Neural-network predictions for materials that may not exist (not first-principles results).

ML-r2SCAN+rVV10 predicts that silicon bismuth oxide glass (Si0.5Bi0.5O1.75) (remark: a learned potential made the glass) has a modulus of elasticity of 56 GPa.